crystal	method	remark	electron injection barrier [eV]
amorphous Ba₂Ga₂O₅ on top of 1L-MoS₂	ML-r2SCAN with hybrid band edges	a learned potential made the glass; this method failed a lab check	2.8
amorphous Ga₀.₇Ge₀.₃O₁.₆₅ on top of 1L-WSe₂	ML-r2SCAN with hybrid band edges	a learned potential made the glass; this method failed a lab check	-0.7
amorphous Sc₀.₈Si₀.₂O₁.₆ on top of SiGe₃	ML-r2SCAN with hybrid band edges	a learned potential made the glass; this method failed a lab check	2.7
amorphous HfₓZr₁₋ₓO₂ (x = 0.8) on top of InAs	ML-r2SCAN with hybrid band edges, after melting in r2SCAN	this method failed a lab check	3.3
amorphous Sc₀.₇Hf₀.₃O₁.₆₅ on top of Ge	ML-r2SCAN with hybrid band edges	a learned potential made the glass; this method failed a lab check	2.7
amorphous La₀.₅Si₀.₅O₀.₇N₀.₇ on top of 3C-SiC	ML-r2SCAN with hybrid band edges	a learned potential made the glass; this method failed a lab check	2.3
amorphous SiO₀.₈N₀.₈ on top of Si	ML-r2SCAN with hybrid band edges	a learned potential made the glass; this method failed a lab check	2.3
amorphous Er₀.₆Sc₀.₄O₁.₅ on top of Si	ML-r2SCAN with hybrid band edges	a learned potential made the glass; this method failed a lab check; 4f levels left out	1.7
amorphous Mg₀.₅Si₀.₅O₁.₀₉N₀.₂₇ on top of GaN	ML-r2SCAN with hybrid band edges	a learned potential made the glass; this method failed a lab check	2.5
amorphous Y0.9Ti0.1O1.55 on InGaP2	ML-r2SCAN with hybrid band edges	a learned potential made the glass; this method failed a lab check	1.7
amorphous Al₀.₈Si₀.₂O₁.₆ on top of 4H-SiC	ML-r2SCAN with hybrid band edges	a learned potential made the glass; this method failed a lab check	1.3
amorphous Zr₀.₆Dy₀.₄O₁.₅₄N₀.₁₇ on top of 4H-SiC	ML-r2SCAN with hybrid band edges	a learned potential made the glass; this method failed a lab check; 4f levels left out	0.1
amorphous Er₀.₇Mg₀.₃O₁.₃₅ on top of GaN	ML-r2SCAN with hybrid band edges	a learned potential made the glass; this method failed a lab check; 4f levels left out	1.3
amorphous Zn₀.₆Ho₀.₄O₁.₂ on top of 1L-MoSe₂	ML-r2SCAN with hybrid band edges	a learned potential made the glass; this method failed a lab check; 4f levels left out	1.3
amorphous Ta₀.₆Sc₀.₄O₂.₁ on top of GaN	ML-r2SCAN with hybrid band edges	a learned potential made the glass; this method failed a lab check	1.6
amorphous Tb0.7Ga0.3O1.5 on 4H-SiC	ML-r2SCAN with hybrid band edges	a learned potential made the glass; this method failed a lab check; 4f levels left out	-0.2
amorphous Sc₀.₆Zr₀.₄O₁.₇ on top of 1L-MoS₂	ML-r2SCAN with hybrid band edges	a learned potential made the glass; this method failed a lab check	2.4
amorphous Tm₀.₇Zr₀.₃O₁.₆₅ on top of GaN	ML-r2SCAN with hybrid band edges	a learned potential made the glass; this method failed a lab check; 4f levels left out	1.5
amorphous Ta₀.₆Si₀.₄O₂.₃ on top of 4H-SiC	ML-r2SCAN with hybrid band edges	a learned potential made the glass; this method failed a lab check	0.8
amorphous B0.9In0.1O1.5 on GaN	ML-r2SCAN with hybrid band edges	a learned potential made the glass; this method failed a lab check	3.0
amorphous Al0.6Sn0.4N1.13 on 4H-SiC	ML-r2SCAN with hybrid band edges	a learned potential made the glass; this method failed a lab check	-1.0
amorphous LaPO₄ on top of 1L-WSe₂	ML-r2SCAN with hybrid band edges	a learned potential made the glass; this method failed a lab check	2.8
amorphous DyO₀.₉₁N₀.₃₉ on top of InP	ML-r2SCAN with hybrid band edges	a learned potential made the glass; this method failed a lab check; 4f levels left out	1.6
amorphous Al0.7Ba0.3O0.82N0.35 on GaN	ML-r2SCAN with hybrid band edges	a learned potential made the glass; this method failed a lab check	1.5
amorphous Hf₀.₇Sm₀.₃O₁.₃₅N₀.₃₄ on top of GaN	ML-r2SCAN with hybrid band edges	a learned potential made the glass; this method failed a lab check; 4f levels left out	1.4
amorphous BO₁.₀₉N₀.₂₇ on top of 4H-SiC	ML-r2SCAN with hybrid band edges	a learned potential made the glass; this method failed a lab check	3.5
amorphous SnₓTi₁₋ₓO₂ (x = 0.8) on top of 4H-SiC	ML-r2SCAN with hybrid band edges	a learned potential made the glass; this method failed a lab check	-1.5
amorphous Zr₀.₇Sc₀.₃O₁.₁₃N₀.₄₈ on top of 4H-SiC	ML-r2SCAN with hybrid band edges	a learned potential made the glass; this method failed a lab check	-0.3
amorphous HfSiO₄ on top of SiGe₃	ML-r2SCAN with hybrid band edges	a learned potential made the glass; this method failed a lab check	3.0
amorphous Hf₀.₆Ta₀.₄O₁.₃₄N₀.₅₇ on top of GaN	ML-r2SCAN with hybrid band edges	a learned potential made the glass; this method failed a lab check	0.8
amorphous BaₓBe₁₋ₓO (x = 0.8) on top of 1L-WS₂	ML-r2SCAN with hybrid band edges	a learned potential made the glass; this method failed a lab check	2.8
amorphous Zn0.7Tb0.3O0.84N0.21 on 4H-SiC	ML-r2SCAN with hybrid band edges	a learned potential made the glass; this method failed a lab check; 4f levels left out	-1.4